Calculated results with some random noise added

Compound; Space group; System; Theory; Result
diamond cubic silicon; Fd-3m; Si vacancy paired with substitutional C; approximate HSE; E_bind (positive means attraction) for C_Si× + V_Si′ -> (C_Si-V_Si)′ 0.28 eV
monoclinic hafnia; -; Zr atom occupying a Hf lattice site paired with a Ta atom occupying a Hf lattice site; approximate HSE; E_bind (positive means attraction) for Ta_Hf′ + Zr_Hf× -> (Ta_Hf-Zr_Hf)′ -0.29 eV